These calculated values have been blurred a little, so none is exact

approximate HSE06 predicts that the vacancy–vacancy complex (V_O–V_Hf) in polar orthorhombic hafnium oxide (Pca2_1, no. 29) (remark: the host may rearrange around v_Hf–v_O(+2); a lower state of v_Hf–v_O(+2) may be missing; v_Hf(0) can rearrange into a lower defect; the host may rearrange around v_Hf(0); v_Hf can rearrange into a lower defect) has a pairing energy for Fermi level at the host's own trapped hole's level (positive means attraction) of 1.26 eV.
approximate HSE06 predicts that the N–P complex (N_i–P_N) in wurtzite gallium nitride has a pairing energy for neutral pair from neutral constituents (positive means attraction) of 0.46 eV.